Estimated by a model fitted to DFT

ML-estimated HSE06 run on HfO2 (space group Pca21), C on O's site next to Mn on Hf's site (remark: shallow levels aren't counted) finished: energy of the +2/+1 transition above the valence band top = 3.02 eV